Output of a DFT surrogate for known or invented materials

* Zn3Pd8 intermetallic [Cmmm, orthorhombic]: ML-r2SCAN predicted band gap 0.00 eV
* Zr3CoNi2Rh6 intermetallic [Cmmm, orthorhombic]: ML-r2SCAN predicted band gap 0.00 eV
* Na0.5Ag0.5TaO3/K0.5Na0.5Nb0.5Sb0.5O3 on PbZr0.5Sn0.5O3(001): an ML model of a dielectric-dependent hybrid with spin–orbit coupling (remark: this method failed a lab check) electron barrier from the first layer into the second -0.07 eV
* LaAu2Sn intermetallic [Fm-3m, cubic]: ML-r2SCAN formation energy -0.71 eV per atom
* Gd3Sc2Al3O12 [P1], interstitial Gd: ML-r²SCAN with HSE06 band edges (remark: further charges may be stable) transition level above valence band (0/-1) 5.81 eV
* NaAlS2 (sodium aluminum sulfide) [R-3m, rhombohedral], (10-14)-oriented surface: ML-r²SCAN+rVV10 ionization potential 5.65 eV
* stack of two MnSe2 monolayers: ML-r²SCAN+rVV10 (remark: this method failed a lab check) work of separation 0.316 J/m²
* bilayer BiS2: ML-r²SCAN+rVV10 (remark: this method failed a lab check) work of separation 0.374 J/m²
* Fr2TiCl6 (francium titanium chloride) [Fm-3m, cubic], 300 K: ML-r²SCAN+rVV10 isotopically pure lattice thermal conductivity 0.79 W/(m K)
* LaYCo2O6 (lanthanum yttrium cobalt oxide) [Pmc2_1, orthorhombic]: ML-r²SCAN+U bulk modulus 205 GPa
* SnCdAg2SeTe3 [Cm, monoclinic]: ML-r²SCAN+rVV10 shear modulus 12.2 GPa
* Ir [Pm-3n, cubic], dilute Cr impurity: ML-r2SCAN heat of solution from its element -0.78 eV
* amorphous SiO2/HfO2 with an oxide layer of 50% B and 50% In: ML-r2SCAN (remark: a learned potential made the glass; this method failed a lab check; the HfO2 is largely crystalline) threshold shift -0.122 V
* Zr3SiO8 (10-11) [P3_221, trigonal]: ML-r2SCAN ionization potential 7.23 eV
* TlBiS2 [R-3m], at 300 K: ML-r²SCAN+rVV10 isotopically pure lattice thermal conductivity 1.19 W/(m K)
* CaHgCl4 (calcium mercury chloride) [P2/m, monoclinic]: ML-r²SCAN+rVV10 bulk modulus 18.5 GPa
* Zr2Ge3Si [Pmma], Ge migration by the vacancy mechanism, path: the easiest: ML-r²SCAN on a learned potential's paths migration barrier 0.38 eV
* Cu3Cs3Si2Te9C [Pbcm, orthorhombic]: ML-r²SCAN+rVV10 (remark: without LO-TO splitting) highest zone-center phonon frequency 738 cm⁻¹
* Ni2GaO4 (nickel gallium oxide) [Fd-3m, cubic]: ML-r²SCAN, quasi-harmonic to first order mean linear thermal expansion at 300 K by r2SCAN 5.8 10⁻⁶/K
* a-Ga0.92Ba0.08O0.73N0.49: ML-r2SCAN (remark: a learned potential made the glass) static dielectric constant 12.6
* amorphous Si76Al16Ta8 oxide: an ML model of a learned potential density 2.63 g/cm³
* a-Si0.5H0.5 (2.340 g/cm3): ML-r²SCAN+rVV10 (remark: a learned potential made the glass) formation energy 0.26 eV/atom
* KSiIO6 (0001) [P312, trigonal]: ML-r²SCAN+rVV10 surface energy 0.56 J/m²
* Ni3Sn4 (20-1)/Zr3GeO8 (001) interface: ML-r²SCAN+rVV10 (remark: this method failed a lab check) work of separation 0.82 J/m²
* PtWSe3 (platinum tungsten selenide) [R-3m, rhombohedral]: ML-HSE06 predicted band gap 0.00 eV
* BaCa2O4 (barium calcium oxide) [Fmmm, orthorhombic]: ML-HSE06 predicted band gap 4.14 eV
* W4Cr14N4C17 (0001) [R-3m, rhombohedral]: ML-PBEsol work function 6.32 eV
* SrCl2 (110) deposited on AlInP2 (100) [zincblende (110)]: ML-r²SCAN+rVV10 with HSE06 band edges valence offset (film less substrate) -3.39 eV
* Na2ZnSn3O8 [P21]: ML-r2SCAN (remark: without LO-TO splitting) highest zone-center phonon frequency 675 cm⁻¹
* Ta6VW intermetallic [P4_2/m, tetragonal]: ML-r2SCAN plasma frequency 4.31 eV
* amorphous As13P7Si80: ML-r²SCAN+rVV10 (remark: a learned potential made the glass) density 3.51 g/cm³
* SnBe3Ge2S6O3 (010) [P2_12_12, orthorhombic], from the bulk band edges: ML-HSE06 ionization potential 7.33 eV